Calculated results with some random noise added

Within approximate HSE06, vanadium hopping between interstitial positions in hexagonal La2O3 [P-3m1] (+2 charge state, unpaired electrons: 3) (remark: The lowest form's or the saddle's largest moves, in the smaller cell and then in HSE06, add up to over 0.8 Å, so HSE06's value is less sure) is found to have a 2D migration barrier in the (0 0 1) plane of 2.28 eV.